Estimated by a model fitted to DFT

compound & symmetry & case & theory & result \\
\hline
ZrO2 & - & Mn(i) carrying total charge +2, tetragonal & ML-predicted HSE06 & migration barrier 2.2 eV \\
SiC & - & 0 state of interstitial Mg atoms, 3C & estimated r2SCAN & migration barrier 1.99 eV \\
Cu2O & Pn-3m & Re in interstitial configuration [+2], cuprite & estimated r2SCAN & migration barrier 1.16 eV \\
Hf0.5Zr0.5O2 in hafnia's polar orthorhombic form, with Hf and Zr in alternate (001) planes & - & Ca_int in the +2 charge state & ML-predicted HSE06 & migration barrier 2.1 eV \\
bixbyite Y2O3 & - & vacancy-assisted S on O sites (with V_O) in charge state 0 & surrogate r2SCAN & migration barrier 2.79 eV \\
Rh & Fm-3m & Au_Rh bound to a nearest-neighbour Rh vacancy, fcc & surrogate r2SCAN & migration barrier 1.78 eV \\
ZnS & F-43m & N_S–V_S pair carrying total charge -1, zinc-blende & surrogate HSE06 & energy barrier for diffusion (excluding formation) 2.74 eV \\
germanium & - & mobile interstitial Co [+2] & surrogate r2SCAN & diffusion barrier 0.39 eV \\